Estimates, from a fitted model

In CsCo0.1Ni0.9Cl3, ML-estimated fundamental band gap is 2.7 eV.

Pb0.77Sn0.23S is known to have a room-temperature ML-estimated thermal conductivity of 0.50 W/(m K).

NbRe2B possesses an ML-estimated total thermal conductivity of 30 W m⁻¹ K⁻¹.

Sample: La2Au17. Known ML-estimated Debye temperature: 100 K.

Does anyone have the ML-estimated polycrystalline bulk modulus of Si0.04Pd0.96Ge (space group P213) handy?
It's 141 GPa.

Working with W0.7Mo0.3O2? Remember its ML-estimated band gap is 0.38 eV.

Property summary for Ho2Hf3As2CS10: ML-estimated elastic stiffness constant C44, 20.4 GPa.

Using Li2Si4O9? Its ML-estimated static permittivity is 7.1.

Caption: Hg0.96Zn0.04Cr2Se4 (Fd-3m, No. 227) unit cell. ML-estimated band gap: 0.53 eV.

The ML-estimated thermal conductivity κ of Ge6Au4S11 (Pccn, No. 56) is generally given as 0.0219 W/(cm K).

The ML-estimated Debye temperature of YCu6.1Al5.9 [I4/mmm, No. 139] is close to 490 K.

KSi2BiO6 has an ML-estimated bandgap that is 2.99 eV.